ML-HSE06 gives Au2BiRu2 (Cmce) an estimated bandgap energy of 0.00 eV.
ML-HSE06 predicts that BiRh2Sc (Fm-3m) has an estimated bandgap energy of 0.00 eV.
ML-HSE06 gives CoMgO12P4 (Cmce) an estimated bandgap energy of 5.02 eV.
ML-HSE06 predicts that Li2YHoTe2Se2 (Cc) (remark: 4f levels left out) has an estimated bandgap energy of 1.94 eV.
ML-HSE06 gives AlAsSi4 (Pmn21) an estimated bandgap energy of 1.18 eV.
ML-HSE06 gives CuLi2S4Ta (P-42m) an estimated bandgap energy of 3.42 eV.
ML-DD-r2SCANH with spin-orbit coupling gives Ba2LaSbO6 (R-3) an estimated bandgap energy of 7.07 eV.
ML-HSE06 gives Cd8Mg30O40Zr (P3) an estimated bandgap energy of 3.72 eV.
ML-HSE06 predicts that MgHgTe2 (P3m1) has an estimated bandgap energy of 1.00 eV.
ML-GW (G0W0 from r2SCAN) predicts that Al2Si2O7 (P21/m) has an estimated bandgap energy of 8.76 eV.
ML-HSE06 predicts that BiSe3Tb (Pnma) (remark: 4f levels left out) has an estimated bandgap energy of 1.77 eV.
ML-HSE06 gives strontium zinc tungstate (P-1) an estimated bandgap energy of 4.51 eV.
ML-DD-r2SCANH predicts that Ho3LiReS7 (C222) (remark: 4f levels left out) has an estimated bandgap energy of 1.67 eV.
ML-HSEsol predicts that Ca3Se4Zn (P21) has an estimated bandgap energy of 3.03 eV.
ML-HSE06 predicts that Fe5Mn6Mo4O22 (P21/m) has an estimated bandgap energy of 1.64 eV.
ML-G0W0 with spin-orbit coupling gives Cl4I3Nb3Se (P3m1) an estimated bandgap energy of 1.65 eV.
ML-HSE06 predicts that C10H16O5 (P-1) has an estimated bandgap energy of 6.01 eV.
ML-HSE06 gives CuO24P6Ti3V2 (P1) an estimated bandgap energy of 1.71 eV.
ML-DD-r2SCANH with spin-orbit coupling gives Li2MnS4Si (P21/m) an estimated bandgap energy of 4.32 eV.
ML-HSE06 predicts that AgAl2Cr (Cc) has an estimated bandgap energy of 0.00 eV.
ML-HSE06 gives Br3ClPb2 (C2/m) an estimated bandgap energy of 3.67 eV.
ML-HSE06 predicts that CoF6NaTl2 (Fm-3m) has an estimated bandgap energy of 3.42 eV.
ML-HSE06 predicts that As3HN6 (P21/c) has an estimated bandgap energy of 3.62 eV.
ML-HSE06 predicts that Sr2(OH)2ICl (P3m1) has an estimated bandgap energy of 4.50 eV.